To the reader: each result here is what a machine-learned model estimates the named functional would give, not a calculation or measurement. Some random noise has been added.

Method: surrogate HSE06; property: binding energy for neutral defects (energy released on pairing); structure: Si on O's site next to Si on O's site in HfO2 (Pca21); value: -0.1 eV.
We report the surrogate r2SCAN+rVV10 relaxed work of separation (impurity left on the energetically preferred surface) for a film of Sb(0001) on LaPO4(010) with a sheet density of 9.3e14 B atoms per cm² at the interface (remark: this method failed a lab check: a work of adhesion's change between two substrates) as 0.37 J/m².
Checked the surrogate HSE06 binding energy E_b (neutral defects, positive = bound) for the Ge–Cr complex (Ge_Al–Crᵢ) in corundum (aluminum(III) oxide) and got 1.0 eV.
The table lists the surrogate HSE06 association energy (neutral pair from neutral constituents, positive if bound) for a pair made of a substitutional Ge atom and a substitutional Pd atom in diamond cubic silicon as 0.03 eV.
For the relaxed separation energy per unit area for Pd(111) deposited over H at a dose of 1.1e15 cm^-2 on C-terminated WC(0001) (remark: this method has passed no lab check, and failed one on pairs that react), the surrogate r2SCAN+rVV10 value is 0.9 J/m².
Based on surrogate HSE06, the total association energy (energy released when the vacancy and all dopants come together, all species neutral) for a vacant site bordered by one S and two Bi in substitutional positions in diamond cubic elemental silicon is estimated at 6.3 eV.
Going by surrogate HSE06, the binding energy (positive if they attract) (between neutral defects) for H on F's site next to interstitial Mo in CaF2 (Fm-3m) should be 3.8 eV.
Surrogate HSE06 predicts the binding energy (positive if they attract) (between neutral defects) for a Na-on-Al substitution next to interstitial Mn (Na_Al–Mnᵢ) in theta-alumina to be 7.6 eV.
We consider N occupying one Si site in the interfacial region of amorphous In0.8Nb0.2O1.7/Si(001) (remark: an idealized interface; a learned potential made the glass), for which the surrogate r2SCAN bulk-to-interface transfer energy (dopant energy at the best interface site minus that in the semiconductor) is -1.9 eV.
For B at a substitutional site neighboring Ca at a substitutional site (B(Ge)–Ca(Ge)) in diamond-cubic germanium (Fd-3m), the binding energy (positive if they attract) (between neutral defects) at the surrogate HSE06 level of theory is about 0.89 eV.
Estimated relaxed separation energy per unit area for Pt(001) on ZrSiO4(100) with C at a dose of 8.2e14 cm^-2 trapped beneath the film (remark: this method failed a lab check: a work of adhesion's change between two substrates) (surrogate r2SCAN+rVV10): about 1.2 J/m².
Result for the NiAl(110)/baddeleyite-structured HfO2(111) boundary decorated with 1.3e15 atoms/cm² of B (remark: this method failed a lab check: a work of adhesion's change between two substrates), surrogate r2SCAN+rVV10 level, relaxed work of adhesion: 1.5 J/m².
Method: surrogate HSE06; property: neutral-pair binding energy; structure: the nearest-neighbour pair of one Al atom adsorbed on the sheet and one Li atom in place of a host W atom in monolayer WSe2; value: 3.4 eV.
Note on the interface between Nb(110) and YB-terminated YB2(11-21) containing a sheet density of 4.2e14 Cl atoms per cm² (remark: this method has passed no lab check, and failed one on pairs that react): relaxed separation work with surrogate r2SCAN+rVV10 is about 2.19 J/m².
System: the W(110)/Ti2N(111) interface after the addition of O impurities at 5.2e14 cm⁻² (remark: this method has passed no lab check, and failed one on pairs that react); functional: surrogate r2SCAN+rVV10; interfacial work of separation: 1.98 J/m².
System: a substitutional In impurity paired with a substitutional Nb impurity in Si-I; functional: surrogate HSE06; E$_{bind}$ (neutral defects, isolated defects minus complex): about 1.8 eV.
Entry for diamond-cubic Ge containing one O atom in an interstitial position attached to a dopant-vacancy complex of composition Si4V: surrogate HSE06 trapping energy (energy released when the neutral cluster binds one more neutral interstitial) = 3.0 eV.
Next is substitutional rhenium on the gallium site next to an interstitial cobalt atom in wurtzite gallium(III) nitride, where surrogate HSE06 puts the binding energy (positive if they attract) (between neutral defects) at 1.7 eV.
